Task: estimate the ML-r²SCAN result for Ga$_4$GeO$_8$ (C2/m).
Answer: hole mass 5.4 m_e

Q: What does ML-r²SCAN+U+rVV10 give for MnCa$_3$O$_4$ (Cmmm)?
A: The hole mass is 4.7 m_e.

Q: What does ML-r²SCAN+rVV10 give for V$_3$H$_{11}$C$_3$N$_2$O (C2)?
A: The hole mass is 9.6 m_e.

Task: estimate the ML-r²SCAN+rVV10 result for CsTl$_2$Br$_7$ (P$\bar{1}$).
Answer: hole mass 4.2 m_e

Task: estimate the ML-r²SCAN result for K3Pr(PO4)2 (P21/m).
Answer: hole mass 11.6 m_e

Task: estimate the ML-r²SCAN+rVV10 result for NpZn$_2$K$_2$S$_6$ (C2/m).
Answer: hole mass 2.60 m_e

Task: estimate the ML-r²SCAN+rVV10 result for Cs$_2$GeZnCl$_6$ (R$\bar{3}$).
Answer: hole mass 0.81 m_e

Task: estimate the ML-r²SCAN+rVV10 result for Cr$_3$Sc$_2$O$_{12}$ (Fmm2).
Answer: hole mass 9.2 m_e

Q: What does ML-r²SCAN give for V$_2$CaSrO$_7$ (P2$_1$/c)?
A: The hole mass is 11.7 m_e.

Q: What does ML-r²SCAN give for CuCa(PO4)(OH) (Pnma)?
A: The hole mass is 6.1 m_e.

Q: What does ML-HSE06 with spin-orbit coupling where it matters, averaged at 300 K, over all directions give for InZnAl$_4$Te$_7$S (P1) (carriers: holes)?
A: The mean hole mass in HSE06 is 2.14 mₑ.

Task: estimate the ML-r²SCAN+U result for Hg$_2$RaF$_6$ (R$\bar{3}$).
Answer: hole mass 7.0 m_e

Q: What does ML-r²SCAN give for Cd$_3$Na$_4$P$_8$O$_{25}$ (P$\bar{1}$)?
A: The hole mass is 11.2 m_e.

Task: estimate the ML-r²SCAN result for GaIn$_2$ScO$_6$ (R3).
Answer: hole mass 3.6 m_e

Task: estimate the ML-r²SCAN result for BeMg$_3$O$_4$ (P4/mmm).
Answer: hole mass 1.63 m_e

Task: estimate the ML-r²SCAN result for PdTi$_2$CeBa$_4$O$_{12}$ (P1).
Answer: hole mass 3.8 m_e